NbScSr₂O₆ in C2/m; ML-DFT-r2SCAN; static ε_r: 41.8
amorphous tantalum silicon oxide (Ta₀.₇₇Si₀.₂₃O₂.₃₈₅); ML-DFT-r2SCAN (remark: a learned potential made the glass); energy of formation per atom: -2.90 eV per atom